Estimates, from a fitted model

ML-estimated compression modulus [gigapascals]
lithium hexachlorohafnate (Li2HfCl6), 19.9
NiSb2Zn, 88
C0.99B0.01 (Fd-3m), 439
BaFe2B9 (P6/mmm), 172
Mo3Pb, 208
O12Rh2Se3, 59
ClInTi, 56
AsRhSe (P4/nmm), 148
Ge6MoNi4O18, 136
Tm0.33Dy0.67Al2, 85
AlSi4 (Im-3m), 89
HfTe, 107
Br6Rb2S, 15.7
As5GaNi, 87
H4S8Zr3, 23.4
Rb3FeCl6, 17.8
BiCl7Fe2S, 20.7
MnTe3Zn2, 41.8
EuGeO5Y, 117
WSeBr, 45.8
Cl3H4KMnSr2, 32.3
CeCo2GeC, 140
Cr2O12W3, 90
Ni2Mo3C0.8N0.2, 323
Cr2Re6Si3Au8, 215
Mn0.98Mg0.01Ca0.01C0.9Al0.1O3, 115
Ti0.84Ce0.16O2, 175
Li2CaDy2O5, 109
BaS6Se2Zn, 26.0
As2Cd4MnO11, 98
S3TiTl2, 27.4
Cu3LiO6Rh2, 136